Estimated by a model fitted to DFT

| crystal | case | theory | remark | result |
|---|---|---|---|---|
| sphalerite (zinc sulfide) | complex formed by strontium replacing zinc and phosphorus replacing zinc (Sr_Zn–P_Zn) | ML-predicted HSE06 | shallow levels aren't counted | transition level above valence band (+1/-1) 2.3 eV |
| monoclinic hafnium oxide | complex formed by zirconium replacing hafnium and boron replacing hafnium (Zr_Hf–B_Hf) | ML-HSE06 | shallow levels aren't counted | transition level above valence band (-2/-3) 5.46 eV |